# Estimates from a network trained on simulations (not calculations)

According to ML-r²SCAN with hybrid band edges, the amorphous SnTiS4/GaN interface (remark: a learned potential made the glass; this method failed a lab check) has an electron barrier of 0.6 eV. According to ML-r²SCAN+rVV10, amorphous In17Te55Se28 (at.%) (remark: a learned potential made the glass) has a Young's modulus of 22 GPa. At the ML-DFT-r2SCAN level, triclinic Cs2Ba2GaSb2 in P-1 shows a formation energy of -0.8 eV/atom. At the ML-r²SCAN+rVV10 level, orthorhombic Ag2Au3Sc5O10 in Cmcm shows an estimated band gap of 2.1 eV.